Estimates for ideal, clean interfaces

{"formula": "Ni(001)/ilmenite-structured ZnTiO3(10−14) interface", "xc": "surrogate r2SCAN+rVV10", "remark": "this method failed a lab check: a work of adhesion's change between two substrates", "work of separation [J/m²]": 1.81}
{"formula": "P213 RhSi(100)/P63/mmc Mg(10-10)", "xc": "surrogate r2SCAN+rVV10", "work of separation [J/m²]": 2.05}
{"formula": "P-3m1 Ta2C(0001)/Pm-3m Ca3SnO(110)", "xc": "surrogate r2SCAN+rVV10", "remark": "this method failed a lab check: work of separation", "work of separation [J/m²]": 1.42}
{"formula": "P-3m1 PtSe2(0001)/P6/mmm ScB2(10-11)", "xc": "surrogate r2SCAN+rVV10", "work of separation [J/m²]": 1.18}